These calculated values have been blurred a little, so none is exact.

Our approximate r²SCAN+rVV10 estimate of the interfacial work of separation for the NdGa₂(101̄1)/bcc W(100) interface is 4.0 J/m^2.
Going by approximate HSE06, the partition energy in Al₀.₅Ga₀.₅As relative to GaAs for P in place of As at the interface of Al0.5Ga0.5As on GaAs(001) (1.56×10¹⁴ per cm²) should be -0.1 eV.
For a system consisting of I41/amd HfSiO4(100) on Pnma SrIn2O4(100), the approximate r²SCAN+rVV10 interfacial work of separation is 2.21 J/m^2.
We report the approximate HSE06 binding energy (positive = bound) for neutral pair from neutral constituents for Zr on Hf's site next to a vacancy of Hf in HfO2 (Pca21) (remark: Zr_Hf–v_Hf(0) has rearranged away from the named sites; the host may rearrange around Zr_Hf–v_Hf(0); Zr_Hf–v_Hf can rearrange into a lower defect; v_Hf(0) can rearrange into a lower defect; the host may rearrange around v_Hf(0); v_Hf can rearrange into a lower defect) as about 0.1 eV.
[approximate HSE06 + SOC] The conduction-band edge of MgS₀.₂₅Se₀.₇₅ above that of InP for the InP/MgS₁₋ₓSeₓ (x = 0.75) heterojunction on InP(110) (remark: this method failed a lab check: barrier for electrons) is 0.80 eV.
The approximate r2SCAN functional places the ΔG_seg (bulk → GB) for platinum in gold at 850 K at about 0.0 eV.
The approximate r2SCAN prediction for the lowest energy found relative to the nearest-neighbour configuration for defects 4.52 Å apart in charge state -3 of the Ca_Zr–N_O pair in monoclinic zirconium dioxide (P2₁/c) is -0.2 eV.
At the approximate HSE06 level, the binding energy (positive = bound) for neutral pair from neutral constituents for the C_O–Hᵢ pair in quartz (silica) (P3₂21) is 5.08 eV.
When a Bi₂Te₃/phosphorene heterobilayer is treated with approximate r²SCAN+rVV10 with HSE06 band edges, the conduction-band edge of Bi₂Te₃ above that of phosphorene is about -1.24 eV.
In the approximate r2SCAN description of the tin–vacancy pair moving on the rhodium sublattice in fcc rhodium metal, the Arrhenius activation energy for diffusion is 3.49 eV.
Approximate r2SCAN change in the band-edge discontinuities (Ge side minus Si side) for C_Ge or C_Si at the Ge/Si(001) interface (1.69×10¹⁴ per cm²): -0.02 eV.
Method: approximate r²SCAN+rVV10 with HSE06 band edges; property: valence-band edge of BaZrO₃ above that of MgSc₂S₄; structure: the BaZrO₃(110)/MgSc₂S₄(110) heterojunction; value: about -1.8 eV.
